- Ce3Sc3InPtC8 (space group P-4), (121) surface: ML-r²SCAN work function 3.05 eV
- rhombohedral Sr$_2$PbSnTe$_4$ (space group R-3m, #166): ML-r²SCAN mean electron effective mass 0.254 electron masses